Machine-learning estimates, not calculations

Xe (110) [Fm-3m] on K3AuO (110) [Pm-3m] | surrogate r2SCAN+rVV10 | ideal work of separation (W_sep) 0.15 J/m²
Bi (01-12) [R-3m] on Ta2B (101) [I4/mcm] | surrogate r2SCAN+rVV10 | ideal work of separation (W_sep) 2.5 J/m²
Ta2Se (001) [P4/nmm] on WN (0001) [P-6m2] | surrogate r2SCAN+rVV10 | ideal work of separation (W_sep) 1.5 J/m²
Nb5Te4 (100) [I4/m] on La (110) [Fm-3m] | surrogate r2SCAN+rVV10 | ideal work of separation (W_sep) 1.77 J/m²